K$_4$N$_7$P$_4$Rb$_4$S [#15] by ML-r2SCAN+rVV10 shifted to the HSE06 gap => efficiency of an ideal solar cell 0.5 μm thick by direct absorption 13.3 %
AlLi$_6$Ni$_6$O$_{20}$Ti$_3$ [#4] by ML-r2SCAN+U shifted to the HSE06 gap => efficiency of an ideal solar cell 0.5 μm thick by direct absorption 18.1 %
F$_8$K$_3$Pa [#221] by ML-r2SCAN shifted to the HSE06 gap => efficiency of an ideal solar cell 0.5 μm thick by direct absorption 0.0 %
CsF$_{10}$Fe$_3$Zn [#146] by ML-r2SCAN+U shifted to the HSE06 gap => efficiency of an ideal solar cell 0.5 μm thick by direct absorption 3.2 %